Learned estimates of DFT results for real and hypothetical materials (not simulated directly)

HfTa₁₄Nb in Cmmm by ML-r²SCAN → E_f 0.0 eV/atom
Cd₃BeSe₄ in Pmn2₁, native Cd interstitial by ML-HSE (remark: further charges may be stable) → (+/0) level relative to the valence band maximum 1.9 eV
PtS₂ (platinum disulfide) in R-3m, H at an interstitial site, in the growth that favours it most by ML-r²SCAN+rVV10 with HSE06 band edges (remark: further charges may be stable) → E_form (EF at midgap) 1.2 eV
amorphous Si–La–Al–O–N (27.9 at.% Si, 7.6 at.% La, 2.7 at.% Al, 42.6 at.% O and 19.1 at.% N) by ML-r²SCAN (remark: a learned potential made the glass) → predicted Eg (with band tails) 3.4 eV
SrCu₄Ge₂ (211) in I4/mcm by ML-GGA-PBEsol → E_surf 1.1 J/m²
InAl₃Se₅ (111) in C2 by ML-r²SCAN+rVV10 → E_surf 0.5 J/m²
CsCuV in P63/mmc, Cu and V on each other's sites, charge: 0 by ML-r²SCAN+rVV10 → swap energy ΔE_swap for two nearby atoms 1.1 eV
amorphous SiO2/HfO2 with an oxide layer of 50% Li and 50% Hg by ML-r²SCAN (remark: a learned potential made the glass; this method failed a lab check; the HfO2 is largely crystalline) → threshold voltage shift ΔVth -0.96 V
Tc5FAg2 in Amm2 by ML-r²SCAN → shear elastic modulus 74 GPa
monolayer h-BN/Cd(10-10) by ML-r²SCAN+rVV10 with HSE06 band edges (remark: this method failed a lab check) → n-type Schottky barrier height 2.7 eV
Nb₂O₅(100) (B-type pentoxide structure)/Au(111) interface by ML-r²SCAN+rVV10 with HSE06 band edges → n-type Schottky barrier height 0.5 eV
GaBiN2 in Pna21, Bi migration by the vacancy mechanism, charge: 3, path: the easiest by ML-HSE06 on a learned potential's paths → diffusion energy barrier 1.5 eV